Surrogate-model predictions for materials that may not exist:

ML-r2SCAN with HSE06 band edges run on TiRe on β-Ga2O3(100) (remark: this method failed a lab check) finished: Ec − EF at the interface = 0.09 eV
ML-r2SCAN meta-GGA run on V3Si3N (Cmcm), neutral N vacancy, N-rich finished: energy of formation = 2.14 eV
ML-r2SCAN meta-GGA run on Al₇InY₈O₂₄ (#2) finished: K0 = 204 GPa
ML-r2SCAN+rVV10 with HSE06 band edges run on Ag(111) on MgSiN2(010) (β-NaFeO2 structure) finished: Ec − EF at the interface = 2.99 eV
ML-r2SCAN+U run on Cu₃NiO₆H₆Br₂ (#166), (0001) surface finished: VBM depth below vacuum = 6.23 eV
ML-r2SCAN meta-GGA run on Hf₅Si₃ contact to α-Ga₂O₃(0001) finished: energy per unit interface area = -3.53 J/m2
ML-DFT (PBEsol) run on Mo₂SiSb (#187), (101̄2) surface finished: work function = 4.35 eV
ML-r2SCAN+rVV10 run on R3̄m PtCoO₂(0001)/I4/mmm Ba₃In₂O₆(001) interface (remark: this method failed a lab check) finished: W_sep = 2.11 J/m2
ML-r2SCAN meta-GGA run on Pt3Ir on amorphous SiO2 (remark: a learned potential made the glass; this method failed a lab check) finished: effective work function = 5.12 eV
ML-r2SCAN+rVV10 with HSE06 band edges run on Os(0001) on ZrSiO4(100) (zircon structure) finished: Ec − EF at the interface = 2.38 eV
ML-r2SCAN+rVV10 run on amorphous H-B-Ti-C (30 at.% B, 18 at.% Ti and 11 at.% C, balance H, 1.856 g/cc) (remark: a learned potential made the glass) finished: tensile modulus = 132 GPa
ML-r2SCAN meta-GGA run on ZrCs₃F₇ (#8) finished: valence-band hole effective mass = 21.9 m_0
ML-r2SCAN meta-GGA run on N6As (R-3m) finished: me* = 1.46 m_0
ML-r2SCAN+rVV10 run on P3₁21 aluminum arsenate (0001)/I4mm BST50(110) [perovskite (100)] interface (remark: this method failed a lab check) finished: W_sep = 1.72 J/m2
ML-r2SCAN with HSE06 band edges run on FrCuNpSe3 (Cmcm), N on Np's site (remark: further charges may be stable) finished: trap level Et − Ev (0/-) = 0.81 eV
ML-r2SCAN meta-GGA run on Ag₂BaSiS₄ (#23) finished: r2SCAN-calculated ε_inf = 5.62
ML-r2SCAN+rVV10 run on Ti₄Li₇NaSi₄O₂₀ (#9) finished: K0 = 112 GPa
ML-r2SCAN+rVV10 run on N-terminated Ti₃AlN(111) with a palladium(001) overlayer (remark: this method failed a lab check) finished: W_sep = 4.43 J/m2
ML-HSE06 hybrid DFT run on Cs₂UO₉P₂ (#59), Ba on the Cs site (remark: further charges may be stable) finished: trap level Et − Ev (+/0) = 3.14 eV
an ML model of a dielectric-dependent hybrid + SOC run on junction between Sr₀.₅Pb₀.₅SnO₃ and Ba₀.₅Pb₀.₅TiO₃ (substrate: BaTiO₃(001)) (remark: this method failed a lab check) finished: barrier height for electrons going from Sr₀.₅Pb₀.₅SnO₃ to Ba₀.₅Pb₀.₅TiO₃ = -0.48 eV
ML-r2SCAN+rVV10 run on bilayer Na₂Sn(OH)₆ (remark: this method failed a lab check) finished: work of separation W_sep = 0.434 J/m2
ML-r2SCAN meta-GGA run on Ga₅Ti₂Ge (#65), (101) surface finished: surface energy σ = 1.19 J/m2
ML-HSE06 hybrid DFT run on TmMg₄O₁₀B₃ (#8) (remark: 4f levels left out) finished: predicted E_gap = 6.36 eV
ML-r2SCAN meta-GGA run on amorphous SiO2/HfO2 with an oxide layer of 50% Th and 50% Mg (remark: a learned potential made the glass; this method failed a lab check; the HfO2 is largely crystalline) finished: threshold voltage shift = -0.357 V
ML-r2SCAN meta-GGA run on C5H4O3N2 (P-1), (10-3) surface finished: VBM depth below vacuum = 6.44 eV
ML-r2SCAN+rVV10 run on ZnCaSrP₂ (#84) finished: isotope-pure κph at T = 300 K, averaged over directions (BTE, r2SCAN) = 2.53 W m-1 K-1
ML-r2SCAN+rVV10 run on amorphous Sb-S-Se (35 at.% S and 14 at.% Se, balance Sb) (remark: a learned potential made the glass) finished: formation energy E_f = -0.12 eV per atom
ML-r2SCAN+rVV10 with HSE06 band edges run on scandium phosphate (100) with a chromium(110) overlayer finished: Ec − EF at the interface = 1.98 eV
ML-r2SCAN meta-GGA run on AcLi₃N₂ (#26), (110) surface finished: surface energy σ = 0.73 J/m2
ML-r2SCAN meta-GGA run on CoMn₄Ge (#65) finished: enthalpy of formation = -0.12 eV per atom
ML-r2SCAN meta-GGA run on amorphous Ni51Sn32In17 oxide (remark: a learned potential made the glass) finished: static dielectric constant = 14.5
ML-r2SCAN meta-GGA run on MoLaO₃ (#148) (remark: without LO-TO splitting) finished: highest-frequency Γ mode without LO–TO splitting = 607 1/cm